# Predictions of a model fitted to DFT (not calculations)

a-Ge20As11Sb12Te57 (at.%) by ML-r2SCAN+D3 (remark: a learned potential made the glass) => predicted bandgap without tail states 0.98 eV
a-Ga2O3–SrO (70.9 mol% Ga2O3, 29.1 mol% SrO) by ML-r²SCAN (remark: a learned potential made the glass) => predicted Eg including tail states 3.26 eV
a-La2O3–Al2O3–SiO2 (34.7 mol% La2O3, 30.6 mol% Al2O3, 34.7 mol% SiO2) by ML-HSE (remark: a learned potential made the glass) => predicted Eg including tail states 5.44 eV
a-Si0.52Y0.37Ta0.11O1.05N0.54 by ML-r²SCAN (remark: a learned potential made the glass) => predicted Eg including tail states 3.07 eV
a-SiO2–Ta2O5–La2O3–Al2O3 (88.3 mol% SiO2, 5 mol% Ta2O5, 3.9 mol% La2O3, 2.8 mol% Al2O3) by ML-r²SCAN (remark: a learned potential made the glass) => predicted Eg including tail states 4.22 eV
a-Ga8Ge24As8Te31S29 (at.%) by ML-r2SCAN+D3 (remark: a learned potential made the glass) => predicted bandgap without tail states 1.27 eV
a-SiO2–La2O3–TiO2 (73.1 mol% SiO2, 19.8 mol% La2O3, 7.2 mol% TiO2) by ML-HSE (remark: a learned potential made the glass) => predicted Eg including tail states 5.18 eV
a-SiO2–Sc2O3–Y2O3–Al2O3 (47.3 mol% SiO2, 19.8 mol% Sc2O3, 18.3 mol% Y2O3, 14.5 mol% Al2O3) by ML-r²SCAN (remark: a learned potential made the glass) => predicted Eg including tail states 4.42 eV
amorphous Ge60Ti40 oxide by ML-HSE (remark: a learned potential made the glass) => predicted Eg including tail states 4.48 eV
a-Si0.64La0.29Sr0.07O1.01N0.52 by ML-HSE (remark: a learned potential made the glass) => predicted Eg including tail states 4.31 eV
a-SiO2–La2O3–Al2O3 (77.3 mol% SiO2, 17.2 mol% La2O3, 5.5 mol% Al2O3) by ML-r²SCAN (remark: a learned potential made the glass) => predicted Eg including tail states 4.50 eV
a-As47Te33Se20 (at.%) by ML-r2SCAN+D3 (remark: a learned potential made the glass) => predicted bandgap without tail states 1.20 eV
a-Si0.7Al0.25Y0.05O1.69N0.11 by ML-r²SCAN (remark: a learned potential made the glass) => predicted Eg including tail states 4.21 eV
a-SiO2–TiO2–La2O3 (69.1 mol% SiO2, 24.5 mol% TiO2, 6.4 mol% La2O3) by ML-r²SCAN (remark: a learned potential made the glass) => predicted Eg including tail states 3.38 eV
amorphous Ge90La6Mg4 oxide by ML-r²SCAN (remark: a learned potential made the glass) => predicted Eg including tail states 3.57 eV
a-Ge17Sb13Te13Se57 (at.%) by ML-HSE (remark: a learned potential made the glass) => predicted bandgap without tail states 1.98 eV